{"formula": "SrLa2Al5V7Cu10", "sg": "Cm", "xc": "ML-r2SCAN, quasi-harmonic to first order", "mean linear thermal expansion at 300 K by r2SCAN [10⁻⁶/K]": 12.1}
{"formula": "ordered Mg0.25Cd0.25Zn0.5Se", "sg": "I-42m", "xc": "ML-r2SCAN+rVV10", "mean linear thermal expansion at 300 K [ppm/K]": 6.0}
{"formula": "κ-Hf9Mo4B", "xc": "ML-r2SCAN, quasi-harmonic to first order", "mean linear thermal expansion at 300 K by r2SCAN [10⁻⁶/K]": 6.3}
{"formula": "Rb3Ga6H9Ir2Ru3", "sg": "Cmmm", "xc": "ML-r2SCAN, quasi-harmonic to first order", "mean linear thermal expansion at 300 K by r2SCAN [10⁻⁶/K]": 17.1}
{"formula": "Zr6Rh5Ir", "sg": "Immm", "xc": "ML-r2SCAN meta-GGA", "mean linear thermal expansion at 300 K [ppm/K]": 9.1}
{"formula": "BiNi", "sg": "R-3", "xc": "ML-r2SCAN, quasi-harmonic to first order", "mean linear thermal expansion at 300 K by r2SCAN [10⁻⁶/K]": 15.2}
{"formula": "Mn2Rh", "sg": "Pbcn", "xc": "ML-r2SCAN meta-GGA", "mean linear thermal expansion at 300 K [ppm/K]": 12.0}
{"formula": "Y3Ge", "sg": "Pm-3n", "xc": "ML-r2SCAN meta-GGA", "mean linear thermal expansion at 300 K [ppm/K]": 12.4}
{"formula": "Hf3Zr10N13", "sg": "I4mm", "xc": "ML-r2SCAN, quasi-harmonic to first order", "mean linear thermal expansion at 300 K by r2SCAN [10⁻⁶/K]": 6.8}
{"formula": "NiZnGe", "sg": "P4/nmm", "xc": "ML-r2SCAN, quasi-harmonic to first order", "mean linear thermal expansion at 300 K by r2SCAN [10⁻⁶/K]": 16.1}
{"formula": "LaNdFe2O6", "sg": "P21", "xc": "ML-r2SCAN, quasi-harmonic to first order", "mean linear thermal expansion at 300 K by r2SCAN [10⁻⁶/K]": 9.3}
{"formula": "Na3VC3", "sg": "Cmcm", "xc": "ML-r2SCAN, quasi-harmonic to first order", "mean linear thermal expansion at 300 K by r2SCAN [10⁻⁶/K]": 20.0}
{"formula": "HfTiCrRuO7", "sg": "P-1", "xc": "ML-r2SCAN+U", "mean linear thermal expansion at 300 K [ppm/K]": 5.2}
{"formula": "HfTiZnTe", "sg": "Cmcm", "xc": "ML-r2SCAN, quasi-harmonic to first order", "mean linear thermal expansion at 300 K by r2SCAN [10⁻⁶/K]": 12.1}
{"formula": "Ho2TiO5", "sg": "Pnma", "xc": "ML-r2SCAN, quasi-harmonic to first order", "mean linear thermal expansion at 300 K by r2SCAN [10⁻⁶/K]": 6.7}
{"formula": "K2In3As3P6", "sg": "P-1", "xc": "ML-r2SCAN+rVV10, quasi-harmonic to first order", "mean linear thermal expansion at 300 K by r2SCAN [10⁻⁶/K]": 12.7}
{"formula": "Sc16Si3Mo6C6Se4", "sg": "P-4m2", "xc": "ML-r2SCAN, quasi-harmonic to first order", "mean linear thermal expansion at 300 K by r2SCAN [10⁻⁶/K]": 7.8}
{"formula": "C9H9N3O2", "sg": "P-1", "xc": "ML-r2SCAN meta-GGA", "mean linear thermal expansion at 300 K [ppm/K]": 21.1}
{"formula": "Sc2AlSi3TcC2", "sg": "P63/mmc", "xc": "ML-r2SCAN, quasi-harmonic to first order", "mean linear thermal expansion at 300 K by r2SCAN [10⁻⁶/K]": 7.7}
{"formula": "Ta2MgFe3", "sg": "P4/nmm", "xc": "ML-r2SCAN, quasi-harmonic to first order", "mean linear thermal expansion at 300 K by r2SCAN [10⁻⁶/K]": 8.2}
{"formula": "InAsTe", "sg": "Pnma", "xc": "ML-r2SCAN+rVV10", "mean linear thermal expansion at 300 K [ppm/K]": 10.7}
{"formula": "Li4Si23", "sg": "Pm-3n", "xc": "ML-r2SCAN, quasi-harmonic to first order", "mean linear thermal expansion at 300 K by r2SCAN [10⁻⁶/K]": 7.6}
{"formula": "FeAl2Si", "sg": "P63/mmc", "xc": "ML-r2SCAN, quasi-harmonic to first order", "mean linear thermal expansion at 300 K by r2SCAN [10⁻⁶/K]": 9.9}
{"formula": "Fe2BP3O12", "sg": "P6_3/m", "xc": "ML-r2SCAN meta-GGA", "mean linear thermal expansion at 300 K [ppm/K]": 5.9}
{"formula": "Ca2Ti3O8", "sg": "C2/m", "xc": "ML-r2SCAN, quasi-harmonic to first order", "mean linear thermal expansion at 300 K by r2SCAN [10⁻⁶/K]": 10.3}
{"formula": "C7H24NNaO5S2", "sg": "P-1", "xc": "ML-r2SCAN meta-GGA", "mean linear thermal expansion at 300 K [ppm/K]": 26.7}
{"formula": "RaCaLa2O2F6", "sg": "R3m", "xc": "ML-r2SCAN, quasi-harmonic to first order", "mean linear thermal expansion at 300 K by r2SCAN [10⁻⁶/K]": 16.6}
{"formula": "Y8ZrN6", "sg": "R-3", "xc": "ML-r2SCAN+rVV10, quasi-harmonic to first order", "mean linear thermal expansion at 300 K by r2SCAN [10⁻⁶/K]": 7.3}
{"formula": "VCoPt2", "sg": "P6_3cm", "xc": "ML-r2SCAN, quasi-harmonic to first order", "mean linear thermal expansion at 300 K by r2SCAN [10⁻⁶/K]": 10.2}
{"formula": "Ge2Bi4Pd7", "sg": "P-1", "xc": "ML-r2SCAN meta-GGA", "mean linear thermal expansion at 300 K [ppm/K]": 14.6}
{"formula": "AlB", "sg": "Cmcm", "xc": "ML-r2SCAN meta-GGA", "mean linear thermal expansion at 300 K [ppm/K]": 11.2}
{"formula": "TiZr4N4", "sg": "I4/m", "xc": "ML-r2SCAN, quasi-harmonic to first order", "mean linear thermal expansion at 300 K by r2SCAN [10⁻⁶/K]": 6.4}